Surrogate-model predictions for known or invented materials

Within ML-r2SCAN with HSE06's shift, amorphous tantalum silicon hafnium oxide (Si/(Ta+Si+Hf) = 0.3, Hf/(Ta+Si+Hf) = 0.13) (remark: a learned potential made the glass; this method failed a lab check) is found to have an estimated Tauc bandgap E_g of 4.95 eV.
Within ML-r2SCAN with HSE06's shift, amorphous ZrCaON (37.2 at.% Zr, 4.1 at.% Ca, 18.8 at.% O and 39.9 at.% N) (remark: a learned potential made the glass; this method failed a lab check) is found to have an estimated Tauc bandgap E_g of 2.76 eV.
amorphous tellurium silicon zinc oxide (Te0.83Si0.12Zn0.05O1.95) was studied in ML-r2SCAN with HSE06's shift (remark: a learned potential made the glass; this method failed a lab check), where its estimated Tauc bandgap E_g equals 3.64 eV.
Within ML-r2SCAN with HSE06's shift, amorphous Si33Mg27Ge22P18 oxide (remark: a learned potential made the glass; this method failed a lab check) is found to have an estimated Tauc bandgap E_g of 5.42 eV.
Within ML-r2SCAN with HSE06's shift, amorphous Si61Ca39 oxide (remark: a learned potential made the glass; this method failed a lab check) is found to have an estimated Tauc bandgap E_g of 6.47 eV.
amorphous Zr-Si-Ti-O (cation ratio Zr:Si:Ti = 58:26:16) was studied in ML-r2SCAN with HSE06's shift (remark: a learned potential made the glass; this method failed a lab check), where its estimated Tauc bandgap E_g equals 4.52 eV.
Within ML-r2SCAN with HSE06's shift, amorphous tantalum zirconium aluminum oxide (Zr/(Ta+Zr+Al) = 0.39, Al/(Ta+Zr+Al) = 0.09) (remark: a learned potential made the glass; this method failed a lab check) is found to have an estimated Tauc bandgap E_g of 4.81 eV.
Within ML-r2SCAN with HSE06's shift, amorphous silicon aluminum boron zirconium oxide (Al/(Si+Al+B+Zr) = 0.2, B/(Si+Al+B+Zr) = 0.1, Zr/(Si+Al+B+Zr) = 0.09) (remark: a learned potential made the glass; this method failed a lab check) is found to have an estimated Tauc bandgap E_g of 5.96 eV.
amorphous Sb-B-Te (45 at.% B and 8 at.% Te, balance Sb) was studied in ML-r2SCAN with HSE06's shift (remark: a learned potential made the glass; this method failed a lab check), where its estimated Tauc bandgap E_g equals 0.99 eV.
amorphous N59P41 oxide was studied in ML-r2SCAN with HSE06's shift (remark: a learned potential made the glass; this method failed a lab check), where its estimated Tauc bandgap E_g equals 4.42 eV.
Within ML-r2SCAN with HSE06's shift, amorphous aluminum hafnium zirconium oxide (Hf/(Al+Hf+Zr) = 0.35, Zr/(Al+Hf+Zr) = 0.2) (remark: a learned potential made the glass; this method failed a lab check) is found to have an estimated Tauc bandgap E_g of 5.49 eV.
Within ML-r2SCAN with HSE06's shift, amorphous tantalum bismuth silicon lanthanum oxide (Bi/(Ta+Bi+Si+La) = 0.22, Si/(Ta+Bi+Si+La) = 0.1, La/(Ta+Bi+Si+La) = 0.06) (remark: a learned potential made the glass; this method failed a lab check) is found to have an estimated Tauc bandgap E_g of 4.43 eV.
amorphous Se-Ge-P-Te (27 at.% Ge, 22 at.% P and 18 at.% Te, balance Se) was studied in ML-r2SCAN with HSE06's shift (remark: a learned potential made the glass; this method failed a lab check), where its estimated Tauc bandgap E_g equals 0.86 eV.
amorphous HfAlON (27.1 at.% Hf, 12.2 at.% Al, 37.7 at.% O and 23.1 at.% N) was studied in ML-r2SCAN with HSE06's shift (remark: a learned potential made the glass; this method failed a lab check), where its estimated Tauc bandgap E_g equals 3.68 eV.
Within ML-r2SCAN with HSE06's shift, amorphous Te69Zr31 oxide (remark: a learned potential made the glass; this method failed a lab check) is found to have an estimated Tauc bandgap E_g of 3.73 eV.
Within ML-r2SCAN with HSE06's shift, amorphous tantalum hafnium lanthanum aluminum oxide (Hf/(Ta+Hf+La+Al) = 0.32, La/(Ta+Hf+La+Al) = 0.2, Al/(Ta+Hf+La+Al) = 0.08) (remark: a learned potential made the glass; this method failed a lab check) is found to have an estimated Tauc bandgap E_g of 5.00 eV.
Within ML-r2SCAN with HSE06's shift, amorphous SiBGaON (23.8 at.% Si, 7.4 at.% B, 5.9 at.% Ga, 53.4 at.% O and 9.4 at.% N) (remark: a learned potential made the glass; this method failed a lab check) is found to have an estimated Tauc bandgap E_g of 5.44 eV.
Within ML-r2SCAN with HSE06's shift, amorphous Na46B38Si16 oxide (remark: a learned potential made the glass; this method failed a lab check) is found to have an estimated Tauc bandgap E_g of 5.93 eV.
amorphous La44Fe43Ba13 oxynitride with 9% N was studied in ML-r2SCAN with HSE06's shift (remark: a learned potential made the glass; this method failed a lab check), where its estimated Tauc bandgap E_g equals 3.77 eV.
Within ML-r2SCAN with HSE06's shift, amorphous tantalum bismuth niobium oxide (Bi/(Ta+Bi+Nb) = 0.3, Nb/(Ta+Bi+Nb) = 0.2) (remark: a learned potential made the glass; this method failed a lab check) is found to have an estimated Tauc bandgap E_g of 4.11 eV.
amorphous zinc titanium silicon oxide (Ti/(Zn+Ti+Si) = 0.34, Si/(Zn+Ti+Si) = 0.26) was studied in ML-r2SCAN with HSE06's shift (remark: a learned potential made the glass; this method failed a lab check), where its estimated Tauc bandgap E_g equals 4.34 eV.
amorphous Ta68Bi21Si11 oxide was studied in ML-r2SCAN with HSE06's shift (remark: a learned potential made the glass; this method failed a lab check), where its estimated Tauc bandgap E_g equals 4.46 eV.
amorphous Si-Ge-Te-S (31 at.% Ge, 27 at.% Te and 10 at.% S, balance Si) was studied in ML-r2SCAN with HSE06's shift (remark: a learned potential made the glass; this method failed a lab check), where its estimated Tauc bandgap E_g equals 0.76 eV.
Within ML-r2SCAN with HSE06's shift, amorphous silicon indium tantalum lead oxide (In/(Si+In+Ta+Pb) = 0.29, Ta/(Si+In+Ta+Pb) = 0.29, Pb/(Si+In+Ta+Pb) = 0.06) (remark: a learned potential made the glass; this method failed a lab check) is found to have an estimated Tauc bandgap E_g of 4.62 eV.
Within ML-r2SCAN with HSE06's shift, amorphous Ti69Y24P7 oxide (remark: a learned potential made the glass; this method failed a lab check) is found to have an estimated Tauc bandgap E_g of 4.20 eV.
amorphous aluminum silicon strontium lithium oxide (Si/(Al+Si+Sr+Li) = 0.24, Sr/(Al+Si+Sr+Li) = 0.07, Li/(Al+Si+Sr+Li) = 0.07) was studied in ML-r2SCAN with HSE06's shift (remark: a learned potential made the glass; this method failed a lab check), where its estimated Tauc bandgap E_g equals 5.93 eV.
amorphous Sn73S20Ca7 oxide was studied in ML-r2SCAN with HSE06's shift (remark: a learned potential made the glass; this method failed a lab check), where its estimated Tauc bandgap E_g equals 2.94 eV.
amorphous As3Sb2 was studied in ML-r2SCAN with HSE06's shift (remark: a learned potential made the glass; this method failed a lab check), where its estimated Tauc bandgap E_g equals 0.46 eV.
Within ML-r2SCAN with HSE06's shift, amorphous AlHfSiON (23.6 at.% Al, 10.5 at.% Hf, 8 at.% Si, 29 at.% O and 29 at.% N) (remark: a learned potential made the glass; this method failed a lab check) is found to have an estimated Tauc bandgap E_g of 4.09 eV.
amorphous aluminum zirconium silicon oxide (Zr/(Al+Zr+Si) = 0.4, Si/(Al+Zr+Si) = 0.11) was studied in ML-r2SCAN with HSE06's shift (remark: a learned potential made the glass; this method failed a lab check), where its estimated Tauc bandgap E_g equals 5.48 eV.
Within ML-r2SCAN with HSE06's shift, amorphous As-Ge-Te (32 at.% Ge and 28 at.% Te, balance As) (remark: a learned potential made the glass; this method failed a lab check) is found to have an estimated Tauc bandgap E_g of 0.50 eV.
amorphous tantalum aluminum hafnium oxide (Al/(Ta+Al+Hf) = 0.2, Hf/(Ta+Al+Hf) = 0.12) was studied in ML-r2SCAN with HSE06's shift (remark: a learned potential made the glass; this method failed a lab check), where its estimated Tauc bandgap E_g equals 4.78 eV.